formula	space group	case	method	remark	result
BPdS4	P3_1	-	ML-r²SCAN	-	predicted band-gap deformation potential dE_g/d ln V 2.0 eV
TiMgCuZn	F-43m	-	ML-r²SCAN	-	colour parameter L* 71
Sr3Si2AsF19	Pm-3m	absolute temperature 300 K	ML-r²SCAN	-	median mean free path of heat-carrying phonons 2.1 nm
ZrAs	P63/mmc	-	ML-r²SCAN	-	maximum phonon frequency 269 cm-1
Nb3Ag3Ir3PtRh2	Cmmm	-	ML-r²SCAN	-	dielectric loss factor ε″ at 633 nm wavelength 37
Mo2Mn4Sn3Ga2Al2B2	Cmmm	-	ML-r²SCAN	-	largest atomic magnetic moment 3.2 Bohr magnetons
Nd2MgZrO6	P21/c	at 300 K	ML-r²SCAN	-	phonon thermal conductivity parallel to c 4 W m-1 K-1
YRhPtZn	Amm2	-	ML-r²SCAN	-	interband contribution to ε2 at 1.25 eV 33
Li5CaLa6Tl2Au5	P2/m	-	ML-r²SCAN	-	DOS(EF) 0.65 per eV per atom
Sr3In2P4	Pnnm	H_i defect, under the most favorable growth conditions for the defect	ML-r2SCAN+rVV10 with HSE06 band edges	further charges may be stable	E_form at the VBM (q = +1) 0.3 eV
As(SeO3)F	P2_1/m	-	ML-r2SCAN+rVV10	-	atomisation energy per atom 3.8 eV per atom
LaCrSi10Sb3Mo3	Pmm2	-	ML-r²SCAN	-	largest atomic magnetic moment 2.2 Bohr magnetons
HfPtCuAu	I-4m2	-	ML-r²SCAN	-	reflectance at the dip 45 %
YPdAgS	F-43m	-	ML-r²SCAN	-	interband contribution to ε2 at 1.5 eV 12
Ni3Ir2	P4/mmm	-	ML-r²SCAN	-	bare Drude plasma energy 6.1 eV
Sr2SeS	P21/m	-	ML-r2SCAN shifted to the HSE06 gap	-	energy at which direct absorption first reaches 10 per micrometre 4.0 eV
Sb2OSe2	P-1	-	ML-r2SCAN+D4	-	mass per unit volume 5.7 g cm⁻³
Rb2H2Nb2O7	C2/c	-	ML-r2SCAN shifted to the HSE06 gap	-	energy at which direct absorption first reaches 10 per micrometre 6.0 eV
Ge15H12BrNO	P2_1	-	ML-r2SCAN + SOC	-	spin splitting of the conduction band 1 meV
LiAlCr2V2O8	Cmc2_1	-	ML-HSE06	-	largest atomic magnetic moment 2.5 Bohr magnetons
BaAlIn3Ge3Au4	P-6m2	-	ML-r²SCAN	-	elastic modulus c11 112 GPa
Au3NbS2Se2	Cmm2	-	ML-r2SCAN+rVV10	-	phonon free energy Fph(1000 K) -456 meV/atom
MgCdTe2	Pna2_1	-	ML-r2SCAN shifted to the HSE06 gap + SOC	-	refractive index at a wavelength of 589 nm 2.7
La4GaSnSbS	C2	-	ML-r²SCAN	-	P-wave velocity VP 4.1 km/s